compound	symmetry	system	theory	remark	result
cubic BaS(100)/hexagonal MoSe2(0001)	-	-	ML-r²SCAN+rVV10	this method failed a lab check	work of separation per unit area 0.4 J m-2
ZnAl2S4	Fd-3m	Mn on Al's site	ML-DD-RSH-CAM	further charges may be stable	(-/0) acceptor level above the valence band 1.4 eV
LaZr gate on Al2O3	-	-	ML-DFT-r2SCAN	a learned potential made the glass; this method failed a lab check	effective work function (EWF) 3.4 eV
monolayer MoSe2 on TiN(110)	-	-	ML-r²SCAN+rVV10 with HSE06 band edges	this method failed a lab check	Schottky barrier height for electrons 0.4 eV